The (112) surface of Cs2FeTe2I (I-4m2) was studied in ML-r2SCAN, where its IP equals 4.26 eV.

Within ML-r2SCAN+rVV10, the Sn3Bi2Se6 (101) surface (Pnma) is found to have an IP of 4.98 eV.

Within ML-r2SCAN+rVV10, the HfH2S (11-20) surface (R3m) is found to have an IP of 5.18 eV.

Within ML-r2SCAN, the Al2AgCsCl8 (100) surface (C2) is found to have an IP of 6.81 eV.

the Pu3LiK4O12 (100) surface (Im-3m) was studied in ML-r2SCAN, where its IP equals 3.96 eV.

The (0001) face of Cs2O (cesium oxide) (P-3m1) was studied in ML-r2SCAN+rVV10, where its IP equals 1.62 eV.

Within ML-r2SCAN+D4, the Ir2Si3Te3 (0001) surface (R-3) is found to have an IP of 5.07 eV.

the CdRb2O2 (001) surface (Immm) was studied in ML-r2SCAN, where its IP equals 1.85 eV.

Within ML-r2SCAN, the (012) surface of ZrTiO4 (P21212) is found to have an IP of 7.52 eV.

Within ML-r2SCAN, the Sr2MgC3O9 (10-14) surface (P-3c1) is found to have an IP of 6.00 eV.

Within ML-r2SCAN, the Ga3PTe3 (110) surface (Pmn21) is found to have an IP of 5.26 eV.

Within ML-r2SCAN+rVV10, the Tm11Cs3Te18 (001) surface (C2/m) (remark: 4f levels left out) is found to have an IP of 2.74 eV.

The (100) surface of HgSc16Ge7S32 (P-43m) was studied in ML-r2SCAN, where its IP equals 5.02 eV.

Within ML-r2SCAN, the (11-20) surface of K2Li5CeInP2O12 (R-3m) is found to have an IP of 4.83 eV.

The (100) surface of Y2Be2ZrO7 (P-421m) was studied in ML-r2SCAN, where its IP equals 6.05 eV.

Within ML-r2SCAN, the (100) surface of Bi2Al5IrO12 (P-1) is found to have an IP of 3.94 eV.

the Cd3TeSe2 (11-1) surface (Cc) was studied in ML-r2SCAN, where its IP equals 5.80 eV.

The (102) surface of AgCd2PrTe4 (I-42m) was studied in ML-r2SCAN+rVV10 (remark: 4f levels left out), where its IP equals 5.39 eV.

Within ML-r2SCAN, the (100) surface of NbO(BO3) (P-1) is found to have an IP of 8.09 eV.

The (031) face of PbHfO3 (lead hafnate) (Amm2) was studied in ML-r2SCAN, where its IP equals 5.59 eV.

Within ML-r2SCAN+U, the (111) face of NiP2O6 (nickel metaphosphate) (P2/m) is found to have an IP of 8.07 eV.

the MoGd2O6 (011) surface (P212121) was studied in ML-r2SCAN, where its IP equals 6.33 eV.

The (100) face of Ba(OH)2 (barium hydroxide) (Pnma) was studied in ML-r2SCAN+rVV10, where its IP equals 4.84 eV.

Within ML-r2SCAN+rVV10, the ZrHgF6 (10-11) surface (R-3) is found to have an IP of 9.25 eV.